Estimated by a model fitted to DFT

1. TaO2(101)/Ta2Si(112) interface: surrogate r2SCAN+rVV10 work of separation 3.35 J/m²
2. Ti2GaC(0001)/K3Bi(0001) interface: surrogate r2SCAN+rVV10 (remark: this method failed a lab check: work of separation) work of separation 0.79 J/m²
3. Ga(100)/HfN(100) interface: surrogate r2SCAN+rVV10 work of separation 1.83 J/m²
4. Pt(111)/K2PdCl6(111) interface: surrogate r2SCAN+rVV10 (remark: this method failed a lab check: work of separation) work of separation 0.95 J/m²
5. I41md TaP(103) on Fm-3m Ni(100): surrogate r2SCAN+rVV10 work of separation 3.92 J/m²
6. Pt(100)/LiC(011) interface: surrogate r2SCAN+rVV10 (remark: this method failed a lab check: work of separation) work of separation 2.39 J/m²
7. Ti(0001)/Ca2SiO4(010) interface: surrogate r2SCAN+rVV10 (remark: this method failed a lab check: work of separation) work of separation 1.53 J/m²
8. Er(10-10)/YbSi2(11-21) interface: surrogate r2SCAN+rVV10 work of separation 2.97 J/m²
9. Ti3InN(100)/SrTiN2(001) interface: surrogate r2SCAN+rVV10 (remark: this method failed a lab check: work of separation) work of separation 1.53 J/m²
10. R-3m Y2C(10-14) on P213 CoSi(110): surrogate r2SCAN+rVV10 work of separation 2.72 J/m²
11. V2AlC(0001)/Ca4Bi2O(001) interface: surrogate r2SCAN+rVV10 (remark: this method failed a lab check: work of separation) work of separation 1.58 J/m²
12. PrCd(100)/CaSe(100) interface: surrogate r2SCAN+rVV10 (remark: this method failed a lab check: work of separation) work of separation 0.75 J/m²
13. RuB2(100)/GaF3(0001) interface: surrogate r2SCAN+rVV10 (remark: this method failed a lab check: work of separation) work of separation 1.79 J/m²
14. Li(100)/PbBrF(001) interface: surrogate r2SCAN+rVV10 (remark: this method failed a lab check: work of separation) work of separation 0.47 J/m²
15. P63/mmc Mo2GaC(0001) on I4/mmm Ca2ZnN2(110): surrogate r2SCAN+rVV10 (remark: this method failed a lab check: work of separation) work of separation 3.53 J/m²
16. InTe(110)/Nb3Sn(110) interface: surrogate r2SCAN+rVV10 work of separation 2.74 J/m²